Fm-3m Co2FeGa(110) on F-43m InSb(111)A by ML-r²SCAN+rVV10 → dipole potential step across the interface 0.7 eV
P63/mmc ScAl3C3(10-10) on R-3m Sm2Te2Se(0001), fit 2 by ML-r²SCAN+rVV10 → dipole potential step across the interface -0.3 eV
C2/c LaNbO4(110) on P4/nmm LaCuOS(102), lattice match 2 by ML-r²SCAN+rVV10 → dipole potential step across the interface -1.3 eV
P4_2/mnm SnO2(100) on Pm-3m BaSnO3(110), lattice match 2 by ML-r²SCAN+rVV10 → dipole potential step across the interface 1.4 eV